Learned estimates of DFT results for known or invented materials (not calculations)

We ran ML-r2SCAN on Hf3Ru2Ir (space group P4/mmm) and found that its abs. cross section per particle volume (small sphere in water, 400–700 nm) is 12.5 μm²/μm³.

When Y3Al3PdOAu (space group P-6, hexagonal) is calculated with ML-r2SCAN, the abs. cross section per particle volume (small sphere in water, 400–700 nm) is 17.6 μm²/μm³.

When TiMgPt2 (space group I4/mmm, tetragonal) is calculated with ML-r2SCAN, the abs. cross section per particle volume (small sphere in water, 400–700 nm) is 12.6 μm²/μm³.

When Sc3Nb4Zr (space group Pmm2, orthorhombic) is calculated with ML-r2SCAN, the abs. cross section per particle volume (small sphere in water, 400–700 nm) is 14.4 μm²/μm³.

When MgCu2Au (space group I4/mmm) is calculated with ML-r2SCAN, the abs. cross section per particle volume (small sphere in water, 400–700 nm) is 24.8 μm²/μm³.

When BaRhSn4 (space group Cmcm) is calculated with ML-r2SCAN, the abs. cross section per particle volume (small sphere in water, 400–700 nm) is 16.8 μm²/μm³.

When SrRu4Se12 (space group Im-3, cubic) is calculated with ML-r2SCAN, the abs. cross section per particle volume (small sphere in water, 400–700 nm) is 7.17 μm²/μm³.

We ran ML-r2SCAN on ZrTaGeN (space group P63mc) and found that its abs. cross section per particle volume (small sphere in water, 400–700 nm) is 13.4 μm²/μm³.

We ran ML-r2SCAN on Lu3Pd2Pt4 (space group C2/m) and found that its abs. cross section per particle volume (small sphere in water, 400–700 nm) is 15.2 μm²/μm³.

When YTa2 (space group P4/nmm, tetragonal) is calculated with ML-r2SCAN+rVV10, the abs. cross section per particle volume (small sphere in water, 400–700 nm) is 16.7 μm²/μm³.

We ran ML-r2SCAN on BiSc8S4 (space group I4/m, tetragonal) and found that its abs. cross section per particle volume (small sphere in water, 400–700 nm) is 22.9 μm²/μm³.

When Nb6MoAu (space group I4/mmm, tetragonal) is calculated with ML-r2SCAN, the abs. cross section per particle volume (small sphere in water, 400–700 nm) is 11.5 μm²/μm³.

We ran ML-r2SCAN on HoTiGa (space group P4/nmm, tetragonal) and found that its abs. cross section per particle volume (small sphere in water, 400–700 nm) is 18.7 μm²/μm³.

When Sr5Zn2In5 (space group C2/m, monoclinic) is calculated with ML-r2SCAN, the abs. cross section per particle volume (small sphere in water, 400–700 nm) is 27.5 μm²/μm³.

We ran ML-r2SCAN on CaYZn4 (space group Immm, orthorhombic) and found that its abs. cross section per particle volume (small sphere in water, 400–700 nm) is 35.3 μm²/μm³.

When Y4Mg3 (space group I4/mmm) is calculated with ML-r2SCAN, the abs. cross section per particle volume (small sphere in water, 400–700 nm) is 20.3 μm²/μm³.

We ran ML-r2SCAN on Zr3Mo4Si4 (space group Immm, orthorhombic) and found that its abs. cross section per particle volume (small sphere in water, 400–700 nm) is 11.5 μm²/μm³.

When MgMnCo5Sn6Pt2 (space group Cmcm) is calculated with ML-r2SCAN, the abs. cross section per particle volume (small sphere in water, 400–700 nm) is 14.0 μm²/μm³.

When HfNbInNi3 (space group Cmmm, orthorhombic) is calculated with ML-r2SCAN, the abs. cross section per particle volume (small sphere in water, 400–700 nm) is 11.1 μm²/μm³.

When Hf4Nb (space group I4/m, tetragonal) is calculated with ML-r2SCAN, the abs. cross section per particle volume (small sphere in water, 400–700 nm) is 17.8 μm²/μm³.

We ran ML-r2SCAN on ErW6Ge (space group Immm, orthorhombic) and found that its abs. cross section per particle volume (small sphere in water, 400–700 nm) is 9.9 μm²/μm³.

We ran ML-r2SCAN on MgCoBi (space group Pnma) and found that its abs. cross section per particle volume (small sphere in water, 400–700 nm) is 12.5 μm²/μm³.

When Hf4AlSnC2 (space group P-6m2, hexagonal) is calculated with ML-r2SCAN, the abs. cross section per particle volume (small sphere in water, 400–700 nm) is 15.2 μm²/μm³.

We ran ML-r2SCAN on La3As (space group Pnma, orthorhombic) and found that its abs. cross section per particle volume (small sphere in water, 400–700 nm) is 22.5 μm²/μm³.